A fitted model's guesses (not simulated directly).

Calculations on ScAl3N4 (010) [wurtzite (11-20)] contacted by TiSi2 (021) (Cmcm) with ML-r²SCAN+rVV10 with HSE06 band edges (remark: this method failed a lab check) yield an n-SBH of 1.96 eV.

Calculations on amorphous Sr48Si40Mg12 oxide with ML-r²SCAN+rVV10 (remark: a learned potential made the glass) yield a tensile modulus of 67 GPa.

Calculations on a two-layer AcTe2Se slab with ML-r²SCAN+rVV10 (remark: this method failed a lab check) yield a W_sep of 0.361 J m⁻².

Calculations on Tb3Au3Sb4 in I-43d, No. 220 with ML-r2SCAN meta-GGA yield an elastic shear modulus of 43.4 GPa.

Calculations on the junction between InP0.625Sb0.375 and GaSb, strained to InP (001) with ML-HSE06+SOC (remark: this method failed a lab check) yield a valence band offset Ev(InP0.625Sb0.375) − Ev(GaSb) of -0.42 eV.

Calculations on Hf2Bi3S3O16 in P-1, No. 2 with ML-HSE06 hybrid DFT yield an estimated band gap of 1.63 eV.

Calculations on the v_Ni (q = 0) defect in Ni4Pt3Ge in Im-3m, No. 229 (in the nickel-rich limit) with ML-r2SCAN meta-GGA yield an E_form of 0.65 eV.

With ML-r²SCAN+rVV10 with HSE06 band edges, we obtain for CaAl4O7 (100) contacted by Cu (100), lattice match 2 (remark: this method failed a lab check) an n-SBH of 2.05 eV.

Calculations on amorphous W82C10H8 at 1.783 g/cm³ with ML-r²SCAN+rVV10 (remark: a learned potential made the glass) yield an energy of formation of 0.44 eV/atom.

Calculations on a (301) slab of RhGe in Pnma, No. 62 with ML-r2SCAN meta-GGA yield an adsorption energy E_ads of H at the r2SCAN level of -0.35 eV.

Calculations on amorphous Ge56Al30P14 oxide with ML-r²SCAN+rVV10 (remark: a learned potential made the glass) yield an energy of formation of -2.21 eV/atom.

With ML-r2SCAN meta-GGA, we obtain for the (010) surface of Sc2WMoC3 in Cm a vacuum work function of 3.72 eV.

Calculations on the junction between InAs0.9375P0.0625 and Zn0.3125Mg0.6875Se, strained to InP (001) with ML-HSE06+SOC (remark: this method failed a lab check) yield a conduction band offset Ec(Zn0.3125Mg0.6875Se) − Ec(InAs0.9375P0.0625) of 1.04 eV.

Calculations on C8H6Cl2O2 in P-1, No. 2 with ML-r²SCAN+rVV10 yield an elastic shear modulus of 6.2 GPa.

With ML-r²SCAN+rVV10, we obtain for BiOBr monolayer contacted by Y (0001) an unrelaxed work of separation W_sep of 1.71 J m⁻².

With ML-DD-RSH-CAM, we obtain for the W_Ta defect in ZnTa2O6 in Pbcn, No. 60 (remark: further charges may be stable) a (1+/0) charge transition level above the VBM of 4.13 eV.

With ML-r2SCAN meta-GGA, we obtain for Pd5Rh4Ir in P4/mmm, No. 123 a formation energy of 0.08 eV/atom.

Calculations on the Ti2Ga/Ge (100) metal-semiconductor junction with ML-r²SCAN with HSE06 band edges (remark: this method failed a lab check) yield an n-SBH of 0.49 eV.

With ML-r2SCAN meta-GGA, we obtain for Gd on SiGe(001) an areal energy density of the interface of -2.58 J m⁻².

Calculations on BaCa2SbN in P4/mmm, No. 123 (300 K) with ML-r2SCAN meta-GGA yield a κL (isotopically pure) of 3.21 W/(m·K).

With ML-r2SCAN meta-GGA, we obtain for the (11-1) surface of Cs3CrH6 in C2 an ionisation energy of 3.07 eV.

Calculations on the V2AlC/diamond (110) metal-semiconductor junction with ML-r2SCAN meta-GGA yield an areal energy density of the interface of 2.45 J m⁻².

Calculations on the junction between In0.6875Ga0.3125As0.75P0.25 and GaAs0.125Sb0.875, strained to In0.5Al0.5As (001) with ML-HSE06+SOC (remark: this method failed a lab check) yield a valence band offset Ev(In0.6875Ga0.3125As0.75P0.25) − Ev(GaAs0.125Sb0.875) of -0.81 eV.

With ML-HSE06+SOC, we obtain for the junction between In0.1875Al0.75Ga0.0625As and In0.0625Ga0.9375As, strained to In0.75Ga0.25P (001) (remark: this method failed a lab check) a valence band offset Ev(In0.1875Al0.75Ga0.0625As) − Ev(In0.0625Ga0.9375As) of -0.47 eV.